{"compound": "cubic AgGa₇", "space_group": "Fm3̄m, #225", "method": "ML-r2SCAN", "shear modulus [GPa]": 10.3}
{"compound": "Ga(010) on ZnTiO₃(101̄4) (ilmenite type)", "method": "ML-r2SCAN+rVV10 with HSE06 band edges", "electron barrier [eV]": 1.17}
{"compound": "monoclinic P₄Sc₂Sr₃", "space_group": "C2/c, #15", "method": "ML-HSE06", "formation energy [eV per atom]": -1.28}
{"compound": "Sr₀.₅Pb₀.₅SnO₃/SrSnO₃ grown on SrTiO₃(001)", "method": "an ML model of a dielectric-dependent hybrid with spin–orbit coupling", "remark": "this method failed a lab check", "electron barrier from the first layer into the second [eV]": -0.08}
{"compound": "α-Cr", "system": "dilute Ge dopant", "method": "ML-r2SCAN", "heat of solution from its element [eV]": 0.01}
{"compound": "orthorhombic BaK₄S₈V₂", "space_group": "Ibam, #72", "system": "(101)-oriented surface, from the bulk band edges", "method": "ML-r2SCAN+rVV10", "ionization energy [eV]": 5.14}
{"compound": "orthorhombic NiO₄PdZn₂", "space_group": "Cmmm, #65", "system": "Zn/Pd site exchange, charge: 0", "method": "ML-r2SCAN+U", "energy to exchange two nearby atoms [eV]": 0.34}
{"compound": "orthorhombic AcInMg₄O₈", "space_group": "Cmmm, #65", "system": "(010)-oriented surface", "method": "ML-r2SCAN", "ionization energy [eV]": 5.28}
{"compound": "a-Ge–Te–Se (50 at.% Ge, 13 at.% Te and 37 at.% Se)", "method": "ML-r2SCAN", "remark": "a learned potential made the glass", "static dielectric constant": 23.8}
{"compound": "C2/m Pt3Si(10-1) on P21212 Pd7Se4(100)", "method": "ML-r2SCAN+rVV10", "remark": "this method failed a lab check", "work of separation [J/m²]": 2.49}
{"compound": "SiO₂–Hf₃Sn interface", "method": "ML-r2SCAN", "remark": "a learned potential made the glass; this method failed a lab check", "effective work function [eV]": 4.04}
{"compound": "Sr3Ru2O7", "space_group": "I4/mmm", "method": "ML-HSE06", "estimated band gap [eV]": 0.00}
{"compound": "monoclinic In₂K₃N₈Re₃", "space_group": "C2/c, #15", "method": "ML-r2SCAN", "formation energy [eV per atom]": -0.25}
{"compound": "rhombohedral Ag₆As₂Cd₃Ga₂S₃Se₉", "space_group": "R3, #146", "system": "temperature: 300", "method": "ML-r2SCAN", "mean lattice thermal conductivity with one isotope of each element at 300 K by the Boltzmann equation in r2SCAN [W/(m K)]": 0.37}
{"compound": "TaIr₃–α-Ga₂O₃(0001) interface", "method": "ML-r2SCAN", "interface energy [J/m²]": 2.02}
{"compound": "Fm3̄m Na₂O(110) deposited on P3₁21 GeO₂(101̄1)", "method": "ML-r2SCAN+rVV10 with HSE06 band edges", "valence offset (film less substrate) [eV]": 2.96}